These calculated values have been blurred a little, so none is exact

Formula & Symmetry & Case & Functional & Result \\
\hline
HfZrO4 & Pc & Sc occupying one Hf site and Ti occupying one Hf site on neighbouring sites, an ordered alloy & approximate HSE06 & binding energy (positive if they attract) (between neutral defects) -0.15 eV \\
β-Ga2O3 & - & C on O's site next to interstitial H & approximate HSE06 & binding energy (positive if they attract) (C_O(0) + H_i(+1) → C_O–H_i(+1)) -0.5 eV \\